sodium bromide (100) deposited on RbLaS2 (10-14) by ML-r2SCAN+rVV10 with HSE06 band edges => valence band offset Ev(film) − Ev(substrate) -1.30 eV
rhenium (0001)/scandium oxide (110) by ML-r2SCAN+rVV10 (remark: this method failed a lab check) => W_sep 1.52 J m-2
bismuth oxyselenide (103) deposited on silver molybdate (110) by ML-r2SCAN+rVV10 with HSE06 band edges => valence band offset Ev(film) − Ev(substrate) 0.63 eV
Ba7C (space group P-43m, cubic) by ML-r²SCAN => direction-averaged coefficient of linear thermal expansion (CLTE) at 300 K 19.0 ppm/K
H4PdSc5 (space group P4/mmm, tetragonal) by ML-r²SCAN => predicted E_gap 0.00 eV
Sc3Pt4Si4 (space group Immm) by ML-r²SCAN => heat of formation -1.14 eV per atom
Ta4GaC2P (space group P-6m2), neutral C vacancy, C-rich by ML-r²SCAN => ΔEf 1.76 eV
nickel (111)/ditungsten carbide (101) by ML-r2SCAN+rVV10 (remark: this method failed a lab check) => W_sep 4.27 J m-2
MoNiO6Ta (space group P-31c, trigonal) by ML-HSE06 => optical dielectric constant 5.68
C9EuK14N3O10S3 (space group P-1, triclinic) by ML-HSE06 => predicted E_gap 1.99 eV
ScCu (space group Pm-3m) by ML-r²SCAN => intrinsic resistivity at 300 K 18.4 μΩ cm
C3SnV2 (space group C2/m, monoclinic), Va_C^0 defect, C-rich by ML-r²SCAN => ΔEf -0.57 eV